Predictions of a model fitted to DFT for known or invented materials (not first-principles results)

Calculations on tetragonal LaScSi (space group #139) with ML-r2SCAN meta-GGA yield an estimated band gap E$_{g}$ of 0.0 eV.

With ML-r2SCAN meta-GGA, we obtain for orthorhombic Ti$_{3}$Zn$_{2}$Al$_{2}$ (space group #65) a heat of formation of -0.3 eV/atom.

With ML-r2SCAN+rVV10 with HSE06 band edges, we obtain for P4mm barium titanate (110) with a R-3m NaInS$_{2}$(10-11) overlayer a valence band step from the substrate to the film of 1.1 eV.

Calculations on the In$_{0.25}$Al$_{0.4375}$Ga$_{0.3125}$N/Al$_{x}$Ga$_{1-x}$N (x = 0.0625) heterojunction on GaN(0001) with ML-HSE06 + spin-orbit coupling (remark: this method failed a lab check) yield a valence band step from the second layer to the first layer of 0.1 eV.

Calculations on P-6m2 tantalum nitride (10-10) on a R-3 sodium bismuthate (0001) substrate with ML-r2SCAN+rVV10 with HSE06 band edges (remark: this method failed a lab check) yield a Schottky barrier to the conduction band of 0.4 eV.

With ML-r2SCAN, averaged at 300 K, over all directions, we obtain for orthorhombic ordered Ca$_{0.25}$Ba$_{0.75}$Se (space group #65) a ⟨m$_{h}$*⟩ of 0.8 m_0.

Calculations on AgTaO3/LaAl0.25Y0.75O3 on Ba0.5Sr0.5TiO3(001) with an ML model of a dielectric-dependent hybrid + spin-orbit coupling (remark: this method failed a lab check) yield a conduction band step from the first layer to the second layer of 2.9 eV.

With ML-HSE06 hybrid DFT, we obtain for tetragonal SrNaSeF (space group #129) an optical dielectric constant of 3.6.